Crystal  Space group  System  Functional  Remark  Result
cubic LuPd(100)/rock-salt MgO(100) interface  -  -  ML-r2SCAN+rVV10 with HSE06 band edges  this method failed a lab check  φ_Bn 2.51 eV
Ag24Ni6Sc3Zr18Th2  R-3, rhombohedral  -  ML-r2SCAN meta-GGA  -  plasma frequency 2.03 eV
trigonal Ge2Sb2Te5(0001) grown on β-YSF(0001)  -  -  ML-r2SCAN+rVV10 with HSE06 band edges  -  valence band step from YSF to Ge2Sb2Te5 1.90 eV
Mn2YbAs2  P-3m1, trigonal  -  ML-HSE06 hybrid DFT  -  predicted energy gap 0.86 eV
LiH2AsS4  Pna21  (011) surface  ML-r2SCAN meta-GGA  -  specific surface energy 0.13 J/m²
C40-structured NbSi2(0001)–Hf(0001) interface  -  -  ML-r2SCAN+rVV10  this method failed a lab check  W_sep 4.47 J/m²
Mg3BiO6  R-3  -  ML-r2SCAN meta-GGA  without LO-TO splitting  ω_max(Γ) 640 cm-1
MnP-structured IrSi(011)–Ag(001) interface  -  -  ML-r2SCAN+rVV10  this method failed a lab check  W_sep 2.30 J/m²
AuIn2(111)/ML PtTe2  -  -  ML-r2SCAN+rVV10 with HSE06 band edges  this method failed a lab check  φ_Bn 0.70 eV
Ga2H8I3NGe  Pna21  -  ML-HSE06 hybrid DFT  -  predicted energy gap 3.18 eV
GeTa2O6  C2/c, monoclinic  germanium vacancy, in the growth that favours it most  ML-r2SCAN with HSE06 band edges  further charges may be stable  formation energy with the Fermi level at midgap 1.21 eV
ZnLa2SiO6  P-1, triclinic  antisite lanthanum on the silicon sublattice  ML-DD-RSH-CAM  further charges may be stable  (1+/0) CTL above the VBM 1.59 eV
amorphous (BaO)0.75(Ta2O5)0.25  -  -  ML-r2SCAN+rVV10  a learned potential made the glass  mass density ρ_m 6.34 g/cc
amorphous (La2O3)0.435(Bi2O3)0.177(TiO2)0.258(TeO2)0.129  -  -  ML-r2SCAN with HSE06's shift  a learned potential made the glass; this method failed a lab check  predicted E_Tauc 3.68 eV
NbSn2 on GaP(110)  -  -  ML-r2SCAN with HSE06 band edges  this method failed a lab check  φ_Bn 1.31 eV
PtMo6Re2C9  P321  -  ML-r2SCAN meta-GGA  -  G 227 GPa